Surrogate-model predictions

When a Zr(0001) coating on ZrSi(210) (FeB type) is calculated with ML-estimated r2SCAN+rVV10 (remark: this method has passed no lab check, and failed one on pairs that react), the ideal work of separation is 3.59 J/m2.
When a trigonal Ti2O(01-11)/tetragonal NbP(101) stack is calculated with ML-estimated r2SCAN+rVV10, the ideal work of separation is 3.09 J/m2.
We ran ML-estimated r2SCAN+rVV10 on I4/mcm RbN3(001) on Pnnm RuSb2(010) and found that its ideal work of separation is 0.67 J/m2.
We ran ML-estimated r2SCAN+rVV10 on a CrB-type TaB(010)/hexagonal Dy(10-10) stack and found that its ideal work of separation is 3.74 J/m2.
We ran ML-estimated r2SCAN+rVV10 on a cubic LuS(100)/cubic AlAs(100) stack (remark: this method failed a lab check: work of separation) and found that its ideal work of separation is 1.14 J/m2.
We ran ML-estimated r2SCAN+rVV10 on an orthorhombic YGe(111)/hexagonal Pt2B(0001) stack and found that its ideal work of separation is 3.13 J/m2.
When P6422 TaSi2(0001) on P-4m2 InGaP2(100) [zincblende (110)] is calculated with ML-estimated r2SCAN+rVV10 (remark: this method failed a lab check: work of separation), the ideal work of separation is 1.64 J/m2.
We ran ML-estimated r2SCAN+rVV10 on a cubic BaF2(111)/hexagonal AlN(0001)A stack and found that its ideal work of separation is 1.02 J/m2.
When a Sn(100) coating on ZnGa2O4(001) (spinel type) is calculated with ML-estimated r2SCAN+rVV10 (remark: this method failed a lab check: a work of adhesion's change between two substrates), the ideal work of separation is 0.76 J/m2.
When a fcc Cu(100)/hexagonal Be(0001) stack is calculated with ML-estimated r2SCAN+rVV10, the ideal work of separation is 3.38 J/m2.
When a trigonal Ti2O(01-11)/orthorhombic YSi(111) stack is calculated with ML-estimated r2SCAN+rVV10, the ideal work of separation is 2.4 J/m2.
When a H-phase Ti2AlN(0001)/trigonal Ac2O3(0001) stack is calculated with ML-estimated r2SCAN+rVV10 (remark: this method failed a lab check: work of separation), the ideal work of separation is 1.7 J/m2.